Estimates, from a fitted model

ML-estimated thermal conductivity [W/(cm K)]
Li0.53K0.47InTe2 = 0.0087
Ag3AuF6 = 0.0064
OCl = 0.0228
Sr2CaAl2Se6 = 0.0080
Cs3LiZn3In6Te14 = 0.0061
Ba3Tm2Br2O5 = 0.0172
VCu3Se0.4S3.6 = 0.0315
Ti0.55Mo0.45C = 0.327
Rb2Zn2MgF8 = 0.0200
MgSiSb2 = 0.103
Sr2Ge2Sb2Te6Se3 = 0.00471
germanium carbide = 5.4
Zr0.86Y0.14O1.926 = 0.0225
CsAlS2 = 0.0149
Na0.9Li0.1MoPO6 = 0.0296
antimony pentafluoride = 0.0257
Mn4Ni3 = 0.298
Hf0.151Ti0.8559S2 = 0.0369
Co0.95Mn0.05Te2 = 0.114
CuBiSF2 = 0.0092
Ag3VS3.5Se0.5 (P-43m) = 0.0065
Hg0.93Zn0.07Te = 0.0107
NaY0.99Nd0.01F4 = 0.0469
Na3NbS3.77O0.23 = 0.0103
BaAlInSe4 = 0.0087
TlO = 0.0195
NaTa2CoF13 = 0.0114
KSc(MoO4)2 = 0.0277
Ca0.9Mg0.1CO3 = 0.0243
GeSbSe (Pnna) = 0.0224
NbBr3O (P-421m) = 0.0087
Cr0.8Ni0.2P2 = 0.074